Q: What does ML-r2SCAN give for InRa2O3Cl (P4/nmm)?
A: The bulk modulus is 64 GPa.

Q: What does ML-RPBE give for a (011) slab of Ga2InLa8 (Immm)?
A: The adsorption energy of H by RPBE is -0.76 eV.

Task: estimate the ML-r2SCAN+rVV10 result for AgLaSrTe2S (Cmcm).
Answer: electron effective mass 0.61 m_e

Q: What does ML-r2SCAN give for the a-Al2O3/crystalline TaZrN2 interface, interfacial oxygen 7 nm⁻² (remark: a learned potential made the glass)?
A: The unrelaxed work of separation is 4.07 J/m².

Task: estimate the ML-r2SCAN+rVV10 result for CdTl2SiTe4 (I-42m).
Answer: electron effective mass 0.33 m_e

Q: What does ML-r2SCAN+U, with HSE06's ε∞ give for NpPaMnO6 (P-1)?
A: The static dielectric constant is 19.3.

Task: estimate the ML-r2SCAN result for amorphous YSiAlON (25.3 at.% Y, 11.7 at.% Si, 1.9 at.% Al, 55 at.% O and 6.1 at.% N) (remark: a learned potential made the glass).
Answer: formation energy -3.30 eV/atom

Task: estimate the ML-HSE06 result for Pt6Sn4O15 (R-3c).
Answer: estimated band gap 0.22 eV

Q: What does ML-r2SCAN+rVV10 give for amorphous Zn65Ni35 oxide (remark: a learned potential made the glass)?
A: The density is 5.55 g/cm³.

Q: What does ML-r2SCAN give for IrSrO4 (C2/c)?
A: The estimated band gap is 0.58 eV.

Q: What does ML-r2SCAN+rVV10 give for amorphous aluminum barium magnesium titanium oxide (Ba/(Al+Ba+Mg+Ti) = 0.26, Mg/(Al+Ba+Mg+Ti) = 0.2, Ti/(Al+Ba+Mg+Ti) = 0.13) (remark: a learned potential made the glass)?
A: The Young's modulus is 78 GPa.

Q: What does ML-r2SCAN give for amorphous Bi-As-Si (31 at.% As and 24 at.% Si, balance Bi) (remark: a learned potential made the glass)?
A: The static dielectric constant is 24.3.

Q: What does ML-HSE06 give for ZrCdAg2TeSe3 (Cm)?
A: The electronic permittivity is 6.74.

Q: What does ML-r2SCAN give for TiY2N2 (P2_1/m)?
A: The bulk modulus is 127 GPa.

Task: estimate the ML-HSE06+SOC result for the InAlAs (In fraction 0.6875)/InAlP (In fraction 0.6875) heterojunction (substrate: InAs(110)) (remark: this method failed a lab check).
Answer: electron barrier from the first layer into the second 0.26 eV

Q: What does ML-r2SCAN+rVV10 with HSE06 band edges give for Pm-3m TbZn(110) on Pnma SrCaSi(100) (remark: this method failed a lab check; 4f levels left out)?
A: The electron barrier is 0.18 eV.